Estimates for ideal, clean interfaces

Ta₂B(001) on Ca(100) by ML-predicted r2SCAN+rVV10 => work of separation 2.4 J/m²
BaMoO₃(110) on NdPt₂(100) by ML-predicted r2SCAN+rVV10 => work of separation 2.1 J/m²
BaNb₄O₆(001) on NbGe₂(101̄0) by ML-predicted r2SCAN+rVV10 => work of separation 1.7 J/m²
P-6m2 ZrTe(10-10) on Fm-3m YSb(100) by ML-predicted r2SCAN+rVV10 => work of separation 0.4 J/m²
Ag(001) on a VSi₂(112̄1) (C40 structure) substrate by ML-predicted r2SCAN+rVV10 (remark: this method has passed no lab check, and failed one on pairs that react) => work of separation 2.1 J/m²
Cmce CoGe2(110) on Pm-3m SrHg(110) by ML-predicted r2SCAN+rVV10 => work of separation 2 J/m²
Ru(0001) on AgCd₂GaS₄(100) by ML-predicted r2SCAN+rVV10 (remark: this method failed a lab check: work of separation) => work of separation 2.1 J/m²
SrF₂(111) on NaYS₂(0001) by ML-predicted r2SCAN+rVV10 => work of separation 0.4 J/m²
Co₂FeGa(100) on Ti₂O(011̄1) by ML-predicted r2SCAN+rVV10 => work of separation 3.8 J/m²
Ti₂GaN(0001) on Co₂FeAl(111) by ML-predicted r2SCAN+rVV10 => work of separation 5 J/m²
F-43m SiGe(110) on P63/mmc WSe2(0001) by ML-predicted r2SCAN+rVV10 => work of separation 0.3 J/m²
Al(111) on a Ti₅Si₃(101̄0) (Mn5Si3 structure) substrate by ML-predicted r2SCAN+rVV10 (remark: this method has passed no lab check, and failed one on pairs that react) => work of separation 2.8 J/m²